Values estimated by a neural network for possibly hypothetical materials.

ML-r²SCAN run on Ni₆Si₃Y₂ (P6̄2m, No. 189) finished: estimated energy gap = 0.0 eV
ML-r²SCAN run on F₂₁Li₄N₂₁OY₇ (P1, No. 1) finished: estimated energy gap = 1.2 eV
ML-r²SCAN run on Mn₂NbPt₃ (P4/mmm, No. 123) finished: estimated energy gap = 0.0 eV
ML-r²SCAN run on CGe₂V₄ (C2, No. 5) finished: estimated energy gap = 0.0 eV
ML-r2SCAN+rVV10 run on PbSn₃Te₄ (Cmmm, No. 65) finished: estimated energy gap = 0.0 eV
ML-r²SCAN run on CFSc₃Se (P2₁/m, No. 11) finished: estimated energy gap = 0.0 eV
ML-r²SCAN run on AgRhSr₅ (P2₁/m, No. 11) finished: estimated energy gap = 0.0 eV
ML-r2SCAN+rVV10 run on Rb7IBr5Cl3 (P212121) finished: estimated energy gap = 3.6 eV
ML-r2SCAN+rVV10 run on Al₂EuTe₄ (Cccm, No. 66) finished: estimated energy gap = 0.5 eV
ML-r²SCAN run on Al₃GaLa (I4mm, No. 107) finished: estimated energy gap = 0.0 eV
ML-r²SCAN run on Cu₄Ti₃Zn₂ (C2/m, No. 12) finished: estimated energy gap = 0.0 eV
ML-r²SCAN run on B₂HfInO₉P (Pmc2₁, No. 26) finished: estimated energy gap = 3.9 eV
ML-r2SCAN+rVV10 run on Ga₅Na₂Sc₃Te₁₄Tl₂ (C2/c, No. 15) finished: estimated energy gap = 1.1 eV
ML-r²SCAN run on Ba₂Co₃P₅Pd₃ (P4/mmm, No. 123) finished: estimated energy gap = 0.0 eV
ML-r²SCAN run on Cs₄Ga₃MnO₂₄Se₈ (P2, No. 3) finished: estimated energy gap = 1.1 eV
ML-r²SCAN run on Ag₂Ba₃BeCu₃F₂₆Rh (P4̄2m, No. 111) finished: estimated energy gap = 0.0 eV